Estimated by a model fitted to DFT

Q: What does ML-r2SCAN+rVV10 give for NiSb (10-10) grown on Ta2Ni (211)?
A: The work of separation is 3.01 J/m².

Task: estimate the ML-r2SCAN+rVV10 result for LaRh2 (110) grown on V3B4 (001).
Answer: work of separation 4.21 J/m²

Q: What does ML-r2SCAN+rVV10 give for Ni3Sn4 (100) grown on Fe3Al (100)?
A: The work of separation is 3.88 J/m².

Q: What does ML-r2SCAN+rVV10 give for ZrH2 (112) grown on LiCoO2 (0001) (remark: this method failed a lab check: work of separation)?
A: The work of separation is 2.28 J/m².

Q: What does ML-r2SCAN+rVV10 give for tetragonal MoO2 (101) grown on YTaO4 (001) (remark: this method failed a lab check: work of separation)?
A: The work of separation is 2.48 J/m².

Task: estimate the ML-r2SCAN+rVV10 result for PtSn2 (110) grown on Ba3V2O8 (01-12) (remark: this method failed a lab check: work of separation).
Answer: work of separation 0.53 J/m²

Q: What does ML-r2SCAN+rVV10 give for I-42d CuGaS2(101) on P-4m2 InGaAs2(112) [zincblende (110)]?
A: The work of separation is 0.77 J/m².

Q: What does ML-r2SCAN+rVV10 give for YSi (010) grown on Cr2AlC (10-10)?
A: The work of separation is 1.7 J/m².

Q: What does ML-r2SCAN+rVV10 give for SrSi6N8 (100) grown on RbLaSe2 (10-14)?
A: The work of separation is 1.58 J/m².

Task: estimate the ML-r2SCAN+rVV10 result for P4/mmm CoPt(101) on R-3m La2GeI2(0001) (remark: this method failed a lab check: work of separation).
Answer: work of separation 0.39 J/m²

Task: estimate the ML-r2SCAN+rVV10 result for Ta2O5 (100) grown on CaCd2Sb2 (0001).
Answer: work of separation 0.47 J/m²

Q: What does ML-r2SCAN+rVV10 give for a Ba (110)/SiO2 (001) (α-cristobalite structure) stack (remark: this method failed a lab check: a work of adhesion's change between two substrates)?
A: The work of separation is 2.75 J/m².

Task: estimate the ML-r2SCAN+rVV10 result for CoSi (100) grown on PmPo (100).
Answer: work of separation 2.2 J/m²

Task: estimate the ML-r2SCAN+rVV10 result for Hf5Si3 (0001) grown on WN (0001).
Answer: work of separation 5.72 J/m²

Task: estimate the ML-r2SCAN+rVV10 result for MoGe2 (101) grown on CrSb (0001).
Answer: work of separation 2.47 J/m²

Q: What does ML-r2SCAN+rVV10 give for Ta5B6 (010) grown on hexagonal CdS (11-20) (remark: this method failed a lab check: work of separation)?
A: The work of separation is 1.28 J/m².